Estimated by a model fitted to DFT

R-3m CuAlO2(01-12) on top of I-42m Cu2CdGeSe4(001) by estimated r2SCAN+rVV10 -> work of separation W_sep 0.59 J/m^2
P63/mmc BN(0001) on top of Cc Cu2GeSe3(010) by estimated r2SCAN+rVV10 -> work of separation W_sep 0.26 J/m^2